Source of all values: a machine-learned model estimating the named method's output, not calculations or measurements. Some random noise has been added.

The ML-predicted r2SCAN value of the interface segregation energy for the PtSn2 (relaxed from COD 1539835)/Si(001) interface with Be on the Si sublattice (remark: an idealized interface) is -2.3 eV.
Turning to Se at a site normally held by Si sitting between the Pt2Si film and the Si(110) surface (remark: an idealized interface), the ML-predicted r2SCAN segregation energy per atom (most stable interface position minus a position inside the semiconductor) amounts to about -2.27 eV.
Q: What is the ML-predicted r2SCAN segregation energy (best interface site versus semiconductor bulk, negative values favour pile-up) for one Al atom in an interstitial position at the interface of Si(001) with an overlayer of amorphous La2O3 (remark: an idealized interface; a learned potential made the glass)? A: -2.34 eV.
In the ML-predicted r2SCAN description of Zn at an interstitial site at an interface site in the amorphous Ta0.7Ga0.3O2.2/Si(001) stack (remark: an idealized interface; a learned potential made the glass), the interface segregation energy (referenced to the dopant inside the semiconductor, negative if the best interface site attracts it) is -1.33 eV.
Evaluating the energy of segregation (dopant at the optimal interface site minus dopant in the semiconductor) for a single Cl interstitial located at the SiGe(001)/HfSi2 boundary (remark: an idealized interface) with ML-predicted r2SCAN gives -4.0 eV.
For the segregation energy (best interface site versus semiconductor bulk, negative values favour pile-up) of the Mo3Ge/Ge(001) heterointerface hosting Bi occupying one Ge site (remark: an idealized interface), ML-predicted r2SCAN yields -1.4 eV.
For the segregation energy per atom (most stable interface position minus a position inside the semiconductor) for Mg substituting for Si at the Si(001) face beneath a layer of WB (remark: an idealized interface), the ML-predicted r2SCAN value is -3.78 eV.
For a system consisting of a single Ti interstitial at an interface site in the Ni2Ge/Si(110) stack (remark: an idealized interface), the ML-predicted r2SCAN interface segregation energy is about -1.5 eV.
[ML-predicted r2SCAN] The interface segregation energy for the V3Si/Si(110) heterointerface hosting B at an interstitial site (remark: an idealized interface) is about -3.92 eV.
When an interstitial Ag atom placed at the Nb3Rh-on-SiGe(110) interface (remark: an idealized interface) is treated with ML-predicted r2SCAN, the interfacial segregation energy is -2.9 eV.
For the energy of segregation (dopant at the optimal interface site minus dopant in the semiconductor) of one Li atom in an interstitial position at the interface that Si(110) forms with VSi2 (CrSi2 type) (remark: an idealized interface), ML-predicted r2SCAN yields -1.1 eV.
Based on ML-predicted r2SCAN, the segregation energy for CaGe on Si(110) with substitutional Al on the Si site at the interface (remark: an idealized interface) is estimated at -0.76 eV.
We consider amorphous Al2Hf2O7 on Si(001) with the Cr interstitial at the interface (remark: an idealized interface; a learned potential made the glass), for which the ML-predicted r2SCAN solute segregation energy (energy with the dopant at its preferred interface site less that with it in the semiconductor) is 0.3 eV.
Our ML-predicted r2SCAN estimate of the interface segregation energy (referenced to the dopant inside the semiconductor, negative if the best interface site attracts it) for a single Mo interstitial at the buried interface of Pt2Si-covered Si(110) (remark: an idealized interface) is -1.9 eV.
Entry for In at a site normally held by Ge at the buried interface of HfGe2-covered Ge(001) (remark: an idealized interface): ML-predicted r2SCAN segregation energy (final minus initial energy as the dopant leaves the semiconductor interior for the best interface site) = -1.0 eV.
The dopant segregation energy (positive if the dopant prefers the semiconductor interior to every interface site) that ML-predicted r2SCAN assigns to B at a site normally held by Si placed at the VGe2 (CrSi2 type)-on-SiGe(001) interface (remark: an idealized interface) is 0.0 eV.
ML-predicted r2SCAN puts the segregation energy (final minus initial energy as the dopant leaves the semiconductor interior for the best interface site) for interstitial vanadium sitting between the Co film and the Si(001) surface (remark: an idealized interface) at -2.25 eV.
